These calculated values have been blurred a little, so none is exact

{"compound": "tungsten sulfide (WS2)", "space_group": "#194", "system": "interstitial Hf diffusion, bulk 2H, neutral", "method": "approximate r2SCAN", "remark": "In r2SCAN a form with the displaced host atom further from the guest, or the host further rearranged, lies up to 0.2 eV below the lowest compact form; If the spin changes on the way, to 2 unpaired electrons, the barrier in r2SCAN could be as low as 0.64 eV; If the spin changes on the way, to 2 unpaired electrons, the barrier in HSE06 could be as low as 0.69 eV", "migration barrier (within the (0 0 1) plane) [eV]": 0.85}
{"compound": "cubic Sc2O3", "space_group": "Ia-3", "system": "Al on Sc's site next to Mg on Sc's site", "method": "approximate HSE06", "remark": "the host may rearrange around Al_Sc–Mg_Sc(+2); the host may rearrange around Mg_Sc(+1)", "binding energy (positive if they attract) (Al_Sc(+1) + Mg_Sc(+1) → Al_Sc–Mg_Sc(+2)) [eV]": 0.72}
{"compound": "monoclinic HfO2", "space_group": "#14", "system": "substitutional W on the Hf site (WHf)", "method": "approximate HSE06", "remark": "some electrons of W_Hf(-3) may be the host's own", "transition level above valence band (-1/-3) [eV]": 5.63}
{"compound": "c-In2O3", "system": "Ga–O defect pair (Ga_In–O_i)", "method": "approximate HSE06", "transition level above valence band (+1/0) [eV]": 0.54}
{"compound": "zinc telluride (ZnTe)", "space_group": "#216", "system": "Te-vacancy-assisted migration of Te-site P, zinc-blende, -1 charge state", "method": "approximate HSE06", "migration barrier (in all three dimensions) [eV]": 2.54}
{"compound": "beta-Si3N4", "space_group": "#176", "system": "P–O defect pair (P_Si–O_i)", "method": "approximate HSE06", "remark": "the host may rearrange around P_Si–O_i(-3); the host may rearrange around O_i(-2)", "binding energy (positive if they attract) (P_Si(-1) + O_i(-2) → P_Si–O_i(-3)) [eV]": -0.15}
{"compound": "beta-Ga2O3", "space_group": "#12", "system": "Cl–Li defect pair (ClO–LiGa)", "method": "approximate HSE06", "transition level above valence band (+1/0) [eV]": 1.54}
{"compound": "4H-SiC", "space_group": "#186", "system": "C–C defect pair (C_Si–C_i)", "method": "approximate HSE06", "binding energy (positive if they attract) (C_Si(0) + C_i(0) → C_Si–C_i(0)) [eV]": 3.76}
{"compound": "quartz (SiO2)", "space_group": "#154", "system": "substitutional Al on the Si site (AlSi)", "method": "approximate HSE06", "transition level above valence band (+1/0) [eV]": 0.27}
{"compound": "monoclinic ZrO2", "system": "C–vacancy defect pair (CO–VO)", "method": "approximate HSE06", "remark": "C_O–v_O(+6) may not be converged", "transition level above valence band (+6/0) [eV]": 1.93}
{"compound": "diamond (C)", "system": "Be–Sn defect pair (BeC–SnC)", "method": "approximate HSE06", "binding energy (positive if they attract) (Be_C(+1) + Sn_C(0) → Be_C–Sn_C(+1)) [eV]": 6.03}
{"compound": "yttrium oxide (Y2O3)", "space_group": "#206", "system": "Y-vacancy-assisted migration of Y-site Hf, bixbyite, -2 charge state", "method": "approximate r2SCAN", "migration barrier (in all three dimensions) [eV]": 3.83}
{"compound": "BN", "space_group": "#216", "system": "interstitial Ar diffusion, zinc-blende, neutral", "method": "approximate r2SCAN", "migration barrier (in all three dimensions) [eV]": 1.19}
{"compound": "AlN", "space_group": "P63mc", "system": "La migration by the vacancy mechanism, wurtzite, on Al's site, paired with a vacancy of Al, charge -3", "method": "approximate r2SCAN", "migration barrier (within the (0 0 1) plane) [eV]": 3.01}
{"compound": "ordered Hf0.5Zr0.5O2", "space_group": "#7", "system": "Si–W defect pair (SiHf–WHf), an ordered alloy", "method": "approximate HSE06", "binding energy (positive if they attract) (Si_Hf(0) + W_Hf(+2) → Si_Hf–W_Hf(+2)) [eV]": 0.64}
{"compound": "3C-GaP", "system": "H–H defect pair (H_i–H_i)", "method": "approximate HSE06", "binding energy (positive if they attract) (Fermi level at the valence band's top) [eV]": -0.17}